BaCo (space group Pm-3m), (110) face
functional: ML-r2SCAN
r²SCAN ΔE_ads(C): 2.4 eV